# Predictions of a model fitted to DFT (not first-principles results)

RhSnSbO₆ (100) (space group P4₂nm), from the bulk band edges; ML-hybrid DFT (HSE06); valence band maximum below the vacuum level: 8.25 eV
MgZr₃Sn₉Au₂O₂₈ (101̄0) (space group R3̄), from the bulk band edges; ML-hybrid DFT (HSE06); valence band maximum below the vacuum level: 8.16 eV
Pr(MoO4)Cl (space group P21/c), (11-2) surface, from the bulk band edges; ML-DFT (r2SCAN) (remark: 4f levels left out); valence band maximum below the vacuum level: 7.96 eV
CaMgGe (space group Pnma), (101) surface, from the bulk band edges; ML-hybrid DFT (HSE06); valence band maximum below the vacuum level: 2.84 eV
DyScSe₃ (102̄) (space group P2₁/m), from the bulk band edges; ML-r2SCAN+rVV10 (remark: 4f levels left out); valence band maximum below the vacuum level: 5.89 eV
Na₃GeSe₃ (100) (space group P2₁/c), from the bulk band edges; ML-r2SCAN+rVV10; valence band maximum below the vacuum level: 4.54 eV
Zn₂VO₃(AsO₄) (space group Cm), (010)-oriented surface, from the bulk band edges; ML-DFT (r2SCAN); valence band maximum below the vacuum level: 7.50 eV
KTlFe₂Cl₈ (001) (space group C2/m), from the bulk band edges; ML-r2SCAN+U+rVV10; valence band maximum below the vacuum level: 7.11 eV
Cu₂MoO₅ (101̄) (space group C2/m), from the bulk band edges; ML-hybrid DFT (HSE06); valence band maximum below the vacuum level: 7.90 eV
CdMn₃(PO₄)₃ (011) (space group Imma), from the bulk band edges; ML-r2SCAN+U; valence band maximum below the vacuum level: 6.23 eV
Al₂AmCl₈ (101̄) (space group P2/c), from the bulk band edges; ML-r2SCAN+rVV10; valence band maximum below the vacuum level: 4.82 eV
ordered Hf₀.₅Zr₀.₅O₂ (100) (space group I4̄m2), from the bulk band edges; ML-DFT (r2SCAN); valence band maximum below the vacuum level: 6.84 eV
Zn₅Ag₂Te₄Se₂ (113) (space group P1̄), from the bulk band edges; ML-hybrid DFT (HSE06); valence band maximum below the vacuum level: 5.58 eV
CH₈BN (001) (space group Pnma), from the bulk band edges; ML-hybrid DFT (HSE06); valence band maximum below the vacuum level: 7.86 eV
Sr₃YIrO₆ (011̄2) (space group R3̄c), from the bulk band edges; ML-DFT (r2SCAN); valence band maximum below the vacuum level: 2.85 eV
ZnIn₂SnP₄ (101) (space group I4̄2m), from the bulk band edges; ML-hybrid DFT (HSE06); valence band maximum below the vacuum level: 5.36 eV
Nb2RuO5F4 (space group C2), (11-1) surface, from the bulk band edges; ML-DFT (r2SCAN); valence band maximum below the vacuum level: 7.45 eV
La2AlP3 (space group C2/c), (010) surface, from the bulk band edges; ML-hybrid DFT (HSE06); valence band maximum below the vacuum level: 3.69 eV
indium(II) sulfide (InS) (space group P6₃/mmc), (0001)-oriented surface, from the bulk band edges; ML-hybrid DFT (HSE06); valence band maximum below the vacuum level: 6.23 eV
TeSiC2 (space group I-42d), (101) surface, from the bulk band edges; ML-DFT (r2SCAN); valence band maximum below the vacuum level: 5.27 eV
silver iron disulfide (AgFeS₂) (space group R3̄m), (112̄0)-oriented surface, from the bulk band edges; ML-r2SCAN+U; valence band maximum below the vacuum level: 5.81 eV
Ca₅Ga₂Sb₆ (010) (space group Pbam), from the bulk band edges; ML-r2SCAN+rVV10; valence band maximum below the vacuum level: 3.32 eV
MgP₂ (101) (space group P4₁2₁2), from the bulk band edges; ML-DFT (r2SCAN); valence band maximum below the vacuum level: 5.30 eV
Sc₂In(AsO₄)₃ (101) (space group Imma), from the bulk band edges; ML-DFT (r2SCAN); valence band maximum below the vacuum level: 7.63 eV
CaCu2O3 (space group Pmmn), (001) surface, from the bulk band edges; ML-r2SCAN+rVV10; valence band maximum below the vacuum level: 2.48 eV
Zn₂FeWO₆ (101̄) (space group P2₁/c), from the bulk band edges; ML-r2SCAN+U; valence band maximum below the vacuum level: 5.62 eV
CuAuF₅ (011̄) (space group P1̄), from the bulk band edges; ML-DFT (r2SCAN); valence band maximum below the vacuum level: 7.84 eV
BaInTaO₅ (101̄) (space group C2/c), from the bulk band edges; ML-DFT (r2SCAN); valence band maximum below the vacuum level: 6.38 eV
RbNa₂LaV₂O₈ (100) (space group P2₁), from the bulk band edges; ML-DFT (r2SCAN); valence band maximum below the vacuum level: 5.79 eV
CsRbN₂O₄ (103) (space group P4₂/ncm), from the bulk band edges; ML-hybrid DFT (HSE06); valence band maximum below the vacuum level: 6.11 eV
rubidium hexafluorobismuthate (RbBiF₆) (space group P2₁/m), (001)-oriented surface, from the bulk band edges; ML-hybrid DFT (HSE06); valence band maximum below the vacuum level: 11.27 eV
Fr₂PuO₄ (100) (space group I4/mmm), from the bulk band edges; ML-DFT (r2SCAN); valence band maximum below the vacuum level: 3.45 eV